ML-G0W0 with spin-orbit coupling gives Al₂MgGeSb₂Se₁₀ in #8 a predicted Eg of 1.39 eV.
ML-HSE06 gives La4NiS3 in P2/c a predicted Eg of 0.00 eV.
ML-DD-RSH-CAM with spin-orbit coupling predicts that TaGaF₆ in #132 has a predicted Eg of 7.57 eV.
ML-HSE06 predicts that GaPd₈Se₂ in #2 has a predicted Eg of 0.00 eV.
ML-HSEsol gives TlNaAgCsF₆ in #2 a predicted Eg of 2.61 eV.
ML-HSE06 gives Ti3Nb2Mo in P4/mmm a predicted Eg of 0.00 eV.
ML-HSE06 gives Ba3Pd2ScO9 in P-3m1 a predicted Eg of 0.00 eV.
ML-HSE06 gives Mo₃V₃Tl₃Sr₈BaO₂₇ in #1 a predicted Eg of 3.13 eV.